Neural-network predictions for real and hypothetical materials (not calculations):

ML-r2SCAN meta-GGA run on cubic Ir in Fm-3m, #225, Ti in dilute solid solution finished: enthalpy of solution from the pure element = -2.9 eV
ML-DFT (PBEsol) run on orthorhombic Pb3Ta7Mg3Ba2O24 in Pmm2, #25 finished: compression modulus = 169 GPa
ML-r2SCAN+rVV10 with HSE06 band edges run on cubic ErSb(100) contact on tetragonal K2HgO2(001) (remark: this method failed a lab check; 4f levels left out) finished: n-type barrier height = 1.9 eV
ML-r2SCAN meta-GGA run on hexagonal Zr in P6/mmm, #191, Mn in dilute solid solution finished: enthalpy of solution from the pure element = 0.4 eV
ML-r2SCAN+rVV10 with HSE06 band edges run on 1L-Bi2Se3 contacted by NbC(100) (remark: this method failed a lab check) finished: n-type barrier height = -0.9 eV
ML-r2SCAN+rVV10 run on orthorhombic InHgAg2(101) surface in Pmmn, #59 finished: work function Φ = 4.4 eV
ML-r2SCAN meta-GGA run on tetragonal LaGe4Bi2(310) surface in P4_2/mnm, #136 finished: work function Φ = 4.0 eV
ML-r2SCAN meta-GGA run on non-crystalline titanium-aluminum-niobium (67 at.% Ti, 27 at.% Al and 6 at.% Nb) (remark: a learned potential made the glass) finished: formation energy relative to the pure elements = -0.1 eV/atom